* Sr$_{5}$In$_{2}$P$_{6}$ [Pbam], (010) surface, from the bulk band edges: ML-DFT-HSE06 ionization energy 2.73 eV
* NaRhO$_{2}$ [R$\bar{3}$m], (10$\bar{1}$4) surface, from the bulk band edges: ML-DFT-HSE06 ionization energy 4.63 eV
* La$_{2}$HfO$_{5}$ [Pnma], (101) surface, from the bulk band edges: ML-DFT-r2SCAN ionization energy 5.69 eV
* Cu2MgPS4 [I-42m, No. 121], (001) slab, from the bulk band edges: ML-DFT-HSE06 ionization energy 5.67 eV